- W(110) on top of ZrC(110): ML-r2SCAN+rVV10 (remark: this method failed a lab check) separation work 4.89 J/m2
- Sb(0001) on CuAlO2(01−12) (delafossite structure): ML-r2SCAN+rVV10 (remark: this method failed a lab check) separation work 0.45 J/m2
- Cu(111) on top of KBr(110): ML-r2SCAN+rVV10 (remark: this method failed a lab check) separation work 0.47 J/m2
- Sn(100) on top of LiGaO₂(010): ML-r2SCAN+rVV10 (remark: this method failed a lab check) separation work 0.85 J/m2
- Mg(0001) on La-ended La2SiO5(010) (X1 oxyorthosilicate structure): ML-r2SCAN+rVV10 (remark: this method failed a lab check) separation work 0.76 J/m2
- Mo(110) on top of B-terminated W₂B(001): ML-r2SCAN+rVV10 (remark: this method failed a lab check) separation work 5.43 J/m2
- Hf(0001) on top of TiN(001): ML-r2SCAN+rVV10 (remark: this method failed a lab check) separation work 3.04 J/m2
- NiAl(110) on NiGe(011) (MnP structure): ML-r2SCAN+rVV10 (remark: this method failed a lab check) separation work 2.36 J/m2
- NiAl(110) on top of CaMoO₄(112): ML-r2SCAN+rVV10 (remark: this method failed a lab check) separation work 0.70 J/m2
- Mo(110) on top of YPO₄(100): ML-r2SCAN+rVV10 (remark: this method failed a lab check) separation work 1.02 J/m2
- Ga(010) on top of Pd₂Si(112̄1): ML-r2SCAN+rVV10 (remark: this method failed a lab check) separation work 2.38 J/m2
- Pb(001) on KCl(001) (rock salt structure): ML-r2SCAN+rVV10 (remark: this method failed a lab check) separation work 0.21 J/m2